Estimates, from a fitted model

# ML-estimated band gap [electron-volts]; ML-estimated mean atomic volume [Å³]
Li2CdSiSe4 is 2.8, 23.6
CsYbBaS₃ is 2.8, 30.2
H₄C₆ClOF (I4₁/a, no. 88) is 3.6, 11.68
ZnPS is 1.7, 19.06
H₆FeC₄S₆ (P2₁/c, no. 14) is 2.6, 15.13
Na₂SiS₃ is 3.8, 22.7
Ba(N₃)Ti (P2₁/m, no. 11) is 1.6, 15.31
BaNa₆Se₄ is 2.8, 27.4
Ca10SbPPt9O25 is 1.9, 12.98
RbS₁₀SbV₂ is 1.4, 24.4
Ba₃WI₂O₅ is 3.6, 23.7
Zn1.028Mn0.964Ca0.0048Sr0.0012Al0.002SiO4 is 4.5, 11.85
Ag1.93Cu1.07PS4 is 2.4, 19.85
La₂TiS₅ is 1.3, 21.5
Zn₃AgTe₀.₀₂P₀.₉₈S₆ is 2.8, 20.2
Rb3Sb1.45In0.55Cl9 (P-3m1) is 2.8, 31.1
LiGaGe₂S₆ is 3.3, 21.9
ZnSb₁.₈₅As₀.₁₅ is 0.58, 28.4
Nd₃W₀.₉₅Mo₀.₀₅Cl₃O₆ is 3.5, 15.38
Ce₂.₀₆Ca₀.₉₄Te₄ is 1.3, 33.2
Na₁.₉₆Cu₀.₀₄C₂O₄ is 3.5, 12.22
Sb₀.₇₇Bi₀.₂₃SI (Pnma, no. 62) is 1.7, 29.7
CdAg₂Se₂S₆ is 2.1, 23.2
V₀.₀₃In₀.₉₇F₃ is 4.2, 14.81
Sr₀.₆Ca₂.₄Ta₂CuO₉ is 2.8, 12.30
AgMg₂GaTe₄ is 1.9, 31.1
Ga₂Ge₂O₇ is 4.9, 11.80
La0.94Nd0.06Cl2.25I0.75 is 5.2, 29.6
Ca₂.₉₄Sr₀.₀₆Ga₂Si₃O₁₂ (Ia-3d, no. 230) is 6.3, 10.78
LaScTeO₆ is 4.4, 13.78
Cu₁.₉₇Zn₀.₉₈Zr₀.₀₄₅Sn₀.₀₄₅Ti₀.₉₃Se₄ is 1.4, 22.0
Mg₃Cr₄Cd₅Te₆O₂₆ is 2.9, 13.54